Crystal & Space group & Method & Direct absorption at 589 nm [per μm] \\
\hline
C9H12CaN4S4 & P-1 & ML-r2SCAN+rVV10 shifted to the HSE06 gap & 0.0 \\
Cs3SmTeS9 & Cmce & ML-r2SCAN+rVV10 shifted to the HSE06 gap & 0.0 \\
S12H10NiN12 & P-1 & ML-r2SCAN+rVV10 shifted to the HSE06 gap & 0.1 \\
Ca2LaMoO6 & P21/c & ML-r2SCAN+U shifted to the HSE06 gap & 2.8 \\